Values estimated by a neural network for possibly hypothetical materials (not first-principles results).

With ML-r2SCAN+rVV10 with HSE06 band edges, we obtain for the Zr(10-10)/MoTe₂ monolayer contact (remark: this method failed a lab check) an electron injection barrier of 0.71 eV.
With ML-GGA-PBEsol, we obtain for the (101) surface of Hf2Ni3Al3 in Pnma a WF of 4.16 eV.
With ML-r²SCAN, we obtain for the (111) surface of Zr8C in Fm-3m a WF of 4.02 eV.
With an ML model of a learned potential, we obtain for amorphous 51.9SiO2–26Al2O3–18.2TiO2–3.9La2O3 (mol%) a dens. of 2.87 g/cc.